Rough figures, taken from calculations and perturbed at random.

Result for substitutional Ga on Ge or Si sites at the Ge/Si(110) interface (1.59×10¹⁴ cm⁻²), approximate hybrid DFT (HSE06) level, segregation energy from bulk Ge: about 0.1 eV.
This section concerns B substituting for Ge or Si at the interface of Ge grown on Si$_{0.25}$Ge$_{0.75}$(001) (1.59×10¹⁴ cm⁻²) (remark: the alloy is an ordered stand-in), whose energy of segregation to the interface from within Si$_{0.25}$Ge$_{0.75}$ in approximate hybrid DFT (HSE06) is about -0.2 eV.
Evaluating the energy of segregation to the interface from within Si$_{0.5}$Ge$_{0.5}$ for Be in place of Ge or Si at the interface of Si0.5Ge0.5 on Si(001) (1.69×10¹⁴ per cm²) (remark: the alloy is an ordered stand-in) with approximate hybrid DFT (HSE06) gives 0.1 eV.
Density functional theory with approximate DFT (r2SCAN) puts the energy of segregation to the interface from within Al$_{0.5}$Ga$_{0.5}$As for iron sitting on aluminum or gallium sites where the Al$_{0.5}$Ga$_{0.5}$As layer meets the underlying GaAs(001) (1.56×10¹⁴ cm⁻²) at about 0.0 eV.
Approximate DFT (r2SCAN) | Cd substituting for Al, Ga or In at the In$_{0.5}$Al$_{0.5}$P/In$_{0.5}$Ga$_{0.5}$P(001) interface (1.55×10¹⁴ cm⁻²) | energy of segregation to the interface from within In$_{0.5}$Al$_{0.5}$P | about -0.19 eV
Using approximate hybrid DFT (HSE06), we find that the energy of segregation to the interface from within GaAs for the GaAs/Ge(110) interface containing Cu interstitials (1.46×10¹⁴ cm⁻²) (remark: another sort of site lies lower) is about -0.23 eV.
Question: For Al substituting for Ge or Si at the interface of Ge grown on Si$_{0.25}$Ge$_{0.75}$(001) (1.59×10¹⁴ cm⁻²) (remark: the alloy is an ordered stand-in), what is the energy of segregation to the interface from within Si$_{0.25}$Ge$_{0.75}$ in approximate hybrid DFT (HSE06)? Answer: -0.1 eV.
